{"formula": "PdIr(PO4)2", "sg": "No. 32", "xc": "ML-r²SCAN", "logarithmic derivative of the magnetic moment with respect to volume": 0.33}
{"formula": "AgHSe", "sg": "No. 187", "xc": "ML-r²SCAN", "C33 [GPa]": 69}
{"formula": "Y2CuSn5Pt5Au2", "sg": "No. 139", "xc": "ML-r²SCAN", "formation energy per atom including spin-orbit coupling [eV per atom]": -0.60}
{"formula": "CsBiCdTe3", "sg": "No. 63", "xc": "ML-HSE", "electronic dipole polarizability [Å³ per formula unit]": 39.1}
{"formula": "Ti2CrGa", "sg": "No. 123", "xc": "ML-r²SCAN", "bulk resistivity × electron mean free path [×10⁻¹⁶ Ω m²]": 18.6}
{"formula": "MgSiO3", "sg": "No. 15", "case": "nitrogen on the oxygen site", "xc": "ML-HSE", "remark": "further charges may be stable", "charge-state transition level (+1/0) under the CBM [eV]": 5.63}
{"formula": "La2PdAl3", "sg": "No. 194", "xc": "ML-r²SCAN", "interband imaginary permittivity ε″ at 2 eV": 26.0}
{"formula": "Rb2NaScBr6", "sg": "No. 14", "xc": "ML-HSE", "estimated minimum direct energy gap [eV]": 4.75}